At the ML-r2SCAN+rVV10 with HSE06 band edges level, Pmn21 Cu3AsS4(010) on P63/mmc InGaO3(0001) shows a band offset VBM(Cu₃AsS₄) − VBM(InGaO₃) of 2.58 eV.
According to ML-r2SCAN+rVV10 with HSE06 band edges, the R3̄m NaInSe₂(101̄4)/Pnma dicalcium silicate (100) heterojunction has a band offset VBM(NaInSe₂) − VBM(Ca₂SiO₄) of 1.53 eV.
At the ML-r2SCAN+rVV10 with HSE06 band edges level, the F4̄3m cadmium selenide (110)/Immm LiC(112) heterojunction shows a band offset VBM(CdSe) − VBM(LiC) of 1.86 eV.
At the ML-r2SCAN+rVV10 with HSE06 band edges level, the P6₃/mmc SrCuAs(101̄0)/Fm3̄m calcium oxide (100) heterojunction shows a band offset VBM(SrCuAs) − VBM(CaO) of 2.93 eV.
At the ML-r2SCAN+rVV10 with HSE06 band edges level, the I4̄2m copper cadmium tin sulfide (103)/Pnma yttrium scandate (001) heterojunction shows a band offset VBM(Cu₂CdSnS₄) − VBM(YScO₃) of 1.84 eV.
At the ML-r2SCAN+rVV10 with HSE06 band edges level, the Fd3̄m calcium pyrotantalate (100)/I4̄2m Zr₃GeO₈(001) heterojunction shows a band offset VBM(Ca₂Ta₂O₇) − VBM(Zr₃GeO₈) of 2.22 eV.
At the ML-r2SCAN+rVV10 with HSE06 band edges level, the P6₃/mmc indium monoselenide (0001)/I4̄2d copper aluminum ditelluride (110) heterojunction shows a band offset VBM(InSe) − VBM(CuAlTe₂) of -0.39 eV.
At the ML-r2SCAN+rVV10 with HSE06 band edges level, the P6₃/mmc barium nickelate (101̄0)/I4̄2d magnesium germanium arsenide (100) heterojunction shows a band offset VBM(BaNiO₃) − VBM(MgGeAs₂) of -2.22 eV.
According to ML-r2SCAN+rVV10 with HSE06 band edges, the F4̄3m YNiBi(100)/Pbam red lead (110) heterojunction has a band offset VBM(YNiBi) − VBM(Pb₃O₄) of 1.82 eV.
At the ML-r2SCAN+rVV10 with HSE06 band edges level, Pna21 LiB3O5(210) on Pnma SrCO3(100), fit 3 shows a band offset VBM(LiB₃O₅) − VBM(SrCO₃) of -1.01 eV.
At the ML-r2SCAN+rVV10 with HSE06 band edges level, the Fm3̄m beryllium carbide (111)/R3̄m Ba₃Nb₂O₈(011̄2) heterojunction shows a band offset VBM(Be₂C) − VBM(Ba₃Nb₂O₈) of 4.50 eV.
According to ML-r2SCAN+rVV10 with HSE06 band edges, C2/m As2Te3(001) on P63mc ZnO(10-10) has a band offset VBM(As₂Te₃) − VBM(ZnO) of 1.79 eV.
At the ML-r2SCAN+rVV10 with HSE06 band edges level, I4/mmm Ba3In2O6(001) on Fm-3m BaSe(100) shows a band offset VBM(Ba₃In₂O₆) − VBM(BaSe) of -1.12 eV.
According to ML-r2SCAN+rVV10 with HSE06 band edges, the Fm3̄m rubidium fluoride (100)/P2₁ ditellurium pentoxide (101̄) heterojunction, fit 3 has a band offset VBM(RbF) − VBM(Te₂O₅) of -0.04 eV.
According to ML-r2SCAN+rVV10 with HSE06 band edges, the P6₃mc cadmium bromide (0001)/F4̄3m silicon carbide (111)B heterojunction has a band offset VBM(CdBr₂) − VBM(SiC) of -2.74 eV.
According to ML-r2SCAN+rVV10 with HSE06 band edges, the F4̄3m aluminum phosphide (110)/Fm3̄m rubidium hexachlorotellurate (111) heterojunction has a band offset VBM(AlP) − VBM(Rb₂TeCl₆) of 1.46 eV.